La4 Mn3 S13 Sb2 Te4 (P2/m, no. 10) by ML-r2SCAN+rVV10 → Debye characteristic temperature 249 K